crystal	symmetry	system	theory	remark	transition level above valence band (0/-1) [eV]
Rb2Se2	P-62m	Se-site Sb (Sb_Se)	ML-DD-RSH-CAM	further charges may be stable	2.62
Mg2Si2AsP3	C2	vacancy on the P sublattice (V_P)	ML-DD-RSH-CAM	further charges may be stable	1.43
GaAl2As3	Cc	Ga-site Y (Y_Ga)	ML-DFT-HSE06	further charges may be stable	2.24
Mg2MoSe3	P1	vacancy on the Mg sublattice (V_Mg)	ML-DD-RSH-CAM	further charges may be stable	0.54
Cd4Si3GeSb2P6	P42/mnm	Ga on Si's site	ML-r2SCAN with HSE06 band edges	further charges may be stable	0.03
Ge14H8Cu2N6O	C2/c	N vacancy	ML-DFT-HSE06	further charges may be stable	1.00
AgCd2AlS4	Pmn2_1	Cd-on-Al antisite defect (Cd_Al)	ML-r2SCAN with HSE06 band edges	further charges may be stable	0.61
CuLiS2	P3m1	vacancy on the Cu sublattice (V_Cu)	ML-DFT-HSE06	further charges may be stable	0.22
CaCu2O2	I4_1/amd	vacancy on the Cu sublattice (V_Cu)	ML-r2SCAN with HSE06 band edges	further charges may be stable	0.32
BaMg5Bi4	P-3m1	Ba-site K (K_Ba)	ML-DFT-HSE06	further charges may be stable	0.01
CsKSb2O4	C2	K on Cs's site	ML-DFT-HSE06	further charges may be stable	3.28
BaMg2P2	P-3m1	Pd on Mg's site	ML-r2SCAN+rVV10 with HSE06 band edges	further charges may be stable	0.91